Values estimated by a neural network for materials that may not exist (not first-principles results)

When BaLi2S2Se6Sn3 in P-1 is calculated with ML-r2SCAN+rVV10 shifted to the HSE06 gap, the refractive index n (λ → ∞) is 2.52.

We ran ML-r2SCAN+rVV10 shifted to the HSE06 gap on Bi2HfO4Se in P21/c and found that its refractive index n (λ → ∞) is 2.81.